Within ML-r2SCAN+rVV10, Pnma BaCu2S2(001) on Pnma Ca2Sn(001) is found to have a minimum atom–atom distance between film and substrate of 2.49 Å.

Within ML-r2SCAN+rVV10, cubic ZnS(110) on top of SrTiO$_{3}$(100), coincidence cell 2 is found to have a minimum atom–atom distance between film and substrate of 2.03 Å.

LaMg(100) on top of TlAgTe(100) was studied in ML-r2SCAN+rVV10, where its minimum atom–atom distance between film and substrate equals 2.91 Å.

AlN(10-10) on top of SnSe$_{2}$(0001) was studied in ML-r2SCAN+rVV10, where its minimum atom–atom distance between film and substrate equals 2.55 Å.

P63mc InN(10-10) on Fd-3m LaNi2(100) was studied in ML-r2SCAN+rVV10, where its minimum atom–atom distance between film and substrate equals 1.95 Å.

XeF$_{4}$(10-2) on top of YScO$_{3}$(100) was studied in ML-r2SCAN+rVV10, where its minimum atom–atom distance between film and substrate equals 1.93 Å.

Within ML-r2SCAN+rVV10, BaF$_{2}$(110) on top of CaCd$_{2}$Sb$_{2}$(0001) is found to have a minimum atom–atom distance between film and substrate of 2.29 Å.

Within ML-r2SCAN+rVV10, GaGeTe(0001) on top of RbTbS$_{2}$(10-14) is found to have a minimum atom–atom distance between film and substrate of 3.61 Å.

Within ML-r2SCAN+rVV10, P63/mmc NiSb(10-11) on I4/mmm Bi2O2Se(103) is found to have a minimum atom–atom distance between film and substrate of 1.85 Å.

monoclinic Al$_{2}$O$_{3}$(100) on top of Mg$_{2}$V$_{2}$O$_{7}$(001) was studied in ML-r2SCAN+rVV10, where its minimum atom–atom distance between film and substrate equals 1.87 Å.

Within ML-r2SCAN+rVV10, Cs$_{2}$PtC$_{2}$(10-10) on top of B(10-11) is found to have a minimum atom–atom distance between film and substrate of 2.59 Å.

W$_{2}$C(010) on top of PtGe$_{2}$(101) was studied in ML-r2SCAN+rVV10, where its minimum atom–atom distance between film and substrate equals 2.08 Å.